Surrogate-model predictions

| formula | method | work of separation (WoS) [J m-2] |
|---|---|---|
| hexagonal MoSe2 (0001)/palmierite-type Ba3P2O8 (0001) junction | ML-r2SCAN+rVV10 | 0.3 |
| rhombohedral NaN3 (01-12)/orthorhombic AlInN2 (100) [wurtzite (11-20)] junction | ML-r2SCAN+rVV10 | 0.74 |